Neural-network predictions for known or invented materials (not simulated directly)

When tetragonal Li2InBSe4 [I-4, tetragonal] is calculated with ML-DFT (r2SCAN), the electron Frohlich coupling is 0.76.

We ran ML-r2SCAN+rVV10 with HSE06 band edges on SiO2(110) [I-42d] covered by orthorhombic Ni2Si(001) (remark: this method failed a lab check) and found that its hole barrier is 4.39 eV.

When tetragonal FePb2Sb [P4/nmm, tetragonal] is calculated with ML-DFT (r2SCAN), the interband ε2 (3 eV) is 15.8.

We ran ML-DFT (r2SCAN) on Au9CuY2 [P4/mmm] and found that its cohesive energy is 4.01 eV/atom.

When Pm-3m TaIr3(100) on Fm-3m MgO(100), fit 2 is calculated with ML-r2SCAN+rVV10 with HSE06 band edges (remark: this method failed a lab check), the hole barrier is 3.91 eV.

When cubic DyCu2In [Fm-3m, cubic] is calculated with ML-DFT (r2SCAN), the bulk over shear modulus is 2.15.

We ran ML-DFT (r2SCAN) on orthorhombic Mg7P10 [Fdd2, orthorhombic] and found that its vibrational free energy (298 K) is 12 meV/atom.

We ran ML-DFT (r2SCAN) on tetragonal V4WCo5 [P4/mmm, tetragonal] and found that its log moment slope with log volume is 1.76.

We ran ML-DFT (r2SCAN) on trigonal Rb3AcV2O8 [P-3m1, trigonal] (at a temperature of 300 K) and found that its frequency below which heat is carried (50%) is 52.6 cm-1.

When Pd2Ge on top of N-terminated diamond(100) is calculated with ML-r2SCAN with HSE06 band edges (remark: this method failed a lab check), the hole barrier is 2.00 eV.

We ran ML-r2SCAN, against HSE06's band edges on substitutional fluorine on the oxygen site (FO) in orthorhombic Zn2TiO4 (zinc orthotitanate) [Imma, orthorhombic] and found that its defect's deepest level, from the nearer band edge is 0.429 eV.

When substitutional dysprosium on the cadmium site (DyCd) in monoclinic Ag2CdGeTeSe3 [Cm, monoclinic] (under the most favorable growth conditions for the defect) is calculated with ML-r2SCAN+rVV10 with HSE06 band edges (remark: further charges may be stable), the formation energy with Fermi level at valence band top (charge 0) is 1.71 eV.

We ran ML-DFT (r2SCAN) on tetragonal Ba6Zr3Ru2Pt4Au6 [I4/mmm, tetragonal] and found that its size of the spin polarisation at Fermi level is 2.3 %.

We ran ML-DFT (r2SCAN) on trigonal AgCdZn2(BO3)2F [P-31c, trigonal] and found that its zero point energy is 80 meV/atom.

We ran ML-DFT (r2SCAN) on orthorhombic Rh2PtSn2 [Cmc2_1, orthorhombic] and found that its width of hyperbolic range is 0.000 eV.

We ran ML-DFT (r2SCAN) on monoclinic Ba3Ag2Ga2 [C2/m, monoclinic] and found that its hydrostatic bulk modulus is 26 GPa.

When Na2Ni3(PO4)2(OAg)2 [C2/m] is calculated with ML-hybrid DFT (HSE06), the birefringence is 0.038.

We ran ML-r2SCAN+rVV10 on a neutral selenium monovacancy (VSe) in tetragonal GeAs4Se7 [P4_2/mbc, tetragonal] (Se-rich conditions) and found that its change of net moment is 0.00 μB.

We ran ML-DFT (r2SCAN) on tetragonal CaZr2PbS3O3 [P-42m, tetragonal] (at a temperature of 300 K) and found that its lattice thermal diffusivity is 1.40 mm²/s.

When hexagonal Ge3TiO8 [P6_3mc, hexagonal] is calculated with ML-r2SCAN+U shifted to the HSE06 gap, the refractive index at 589 nm (along c) is 1.97.

When tetragonal Pd(FeF4)F [P4/n, tetragonal] (at a temperature of 300 K) is calculated with ML-DFT (r2SCAN), the lattice thermal conductivity (c) is 4.3 W/(m K).

When rhombohedral Rb2SrI4 [R-3, rhombohedral] is calculated with ML-DFT (r2SCAN), the cohesive energy is 3.00 eV/atom.

When AgC10N3H9Cl2 [C2] is calculated with ML-r2SCAN+rVV10, the cohesive energy is 4.78 eV/atom.

When monoclinic Mn3Sn2WO9 [C2/m, monoclinic] is calculated with ML-r2SCAN+U, the vibrational free energy (50 K) is 59.1 meV/atom.

We ran ML-DFT (r2SCAN) on orthorhombic Ca2LaAu3 [Cmmm, orthorhombic] and found that its volume is 24.7 Å³/atom.

When tetragonal Ba2NiF6 [P4_2/mnm, tetragonal] is calculated with ML-r2SCAN+U shifted to the HSE06 gap, the refractive index at 589 nm (along c) is 1.51.

We ran ML-DFT (r2SCAN) on orthorhombic Ti2Ca3Al [Cmmm, orthorhombic] and found that its colour CIELAB (L*) is 78.7.

When cubic NaTbSe2 [Fm-3m, cubic] is calculated with ML-r2SCAN+rVV10, the elastic constant (C12) is 24 GPa.

We ran ML-DFT (r2SCAN) on a (101)-oriented surface of tetragonal RhSn2 [I4/mcm, tetragonal] and found that its tensile surface stress averaged over directions is 1.63 N/m.

When orthorhombic Hf3Br2ClF9 [Pnma, orthorhombic] is calculated with ML-r2SCAN shifted to the HSE06 gap, the predicted onset above band gap is 0.131 eV.

When monoclinic ordered Ba0.5Ca2.5P2 [C2/m, monoclinic] is calculated with ML-r2SCAN+rVV10, the predicted least direct gap is 0.95 eV.

We ran ML-r2SCAN+rVV10 on tetragonal MoO2(100) on top of cubic GaSb(100), lattice match 2 and found that its interface dipole is 1.46 eV.